Within ML-HSE06 with spin–orbit coupling, the Si–Zn<sub>x</sub>Cd<sub>1−x</sub>S (x = 0.8125) heterointerface on GaAs(001) (remark: this method failed a lab check) is found to have a valence band offset ΔE<sub>v</sub> (positive if lower in Zn<sub>0.8125</sub>Cd<sub>0.1875</sub>S) of 1.25 eV.